Approximate values from a learned model (not simulated directly)

Task: estimate the ML-r2SCAN result for CaMo13P9 [P-6m2, No. 187].
Answer: reflectivity for light of wavelength 650 nm 55.1 %